Crystal; Functional; Remark; Density ρ [g/cc]
amorphous Zr56Si21Hf14Ta9 oxide; ML-r²SCAN+rVV10; a learned potential made the glass; 5.62
amorphous Sn59Si23Zn18 oxide; ML-r²SCAN+rVV10; a learned potential made the glass; 5.43
Hf0.52Fe0.29P0.19 metallic glass; ML-r²SCAN; a learned potential made the glass; 11.60
amorphous Si71Zr25Ca4 oxynitride with 42% N; ML-r²SCAN+rVV10; a learned potential made the glass; 3.45
amorphous aluminum silicon oxynitride (Al0.91Si0.09O0.618N0.618); ML-r²SCAN+rVV10; a learned potential made the glass; 3.09
amorphous Si12Ge13S57Se18; ML-r²SCAN+rVV10; a learned potential made the glass; 2.59
Zr0.52P0.35Co0.13 metallic glass; ML-r²SCAN; a learned potential made the glass; 6.16
amorphous boron zirconium silicon oxynitride (B0.78Zr0.18Si0.04O0.755N0.57); ML-r²SCAN+rVV10; a learned potential made the glass; 2.85
a-TeHfOx (Te:Hf = 59:41); ML-r²SCAN+rVV10; a learned potential made the glass; 6.62
a-Si0.52In0.35K0.13Ox; ML-r²SCAN+rVV10; a learned potential made the glass; 3.80
amorphous Zr43Si31Zn26 oxide; ML-r²SCAN+rVV10; a learned potential made the glass; 4.44
a-Zn0.69Ga0.24Si0.05In0.02Ox; ML-r²SCAN+rVV10; a learned potential made the glass; 5.26
a-Ge0.67As0.12Si0.11Te0.1; ML-r²SCAN+rVV10; a learned potential made the glass; 5.03
a-Si0.47P0.3B0.23Ox; ML-r²SCAN+rVV10; a learned potential made the glass; 2.26
a-La0.48Y0.42Zr0.1Ox; ML-r²SCAN+rVV10; a learned potential made the glass; 5.70
amorphous Y71W29; ML-r²SCAN; a learned potential made the glass; 7.05